Estimated by a model fitted to DFT

{"compound": "HfZrO4", "space_group": "Pc", "system": "complex of Cu on the Hf site and C on the Hf site, ordered arrangement of the alloy atoms", "method": "surrogate DFT-HSE06", "remark": "shallow levels aren't counted", "trap level E_t − E_v (+/0) [eV]": 0.95}
{"compound": "monoclinic HfO2", "space_group": "P21/c", "system": "vacancy of O next to interstitial Ni", "method": "ML-DFT-HSE06", "remark": "shallow levels aren't counted", "trap level E_t − E_v (4+/3+) [eV]": 1.65}
{"compound": "wurtzite AlN", "space_group": "P63mc", "system": "As on N's site next to a vacancy of N", "method": "ML-estimated DFT-HSE06", "remark": "shallow levels aren't counted", "trap level E_t − E_v (0/-) [eV]": 4.46}
{"compound": "wurtzite GaN", "system": "complex of Ca on the Ga site and C on the N site", "method": "ML-predicted DFT-HSE06", "remark": "shallow levels aren't counted", "trap level E_t − E_v (0/-) [eV]": 0.84}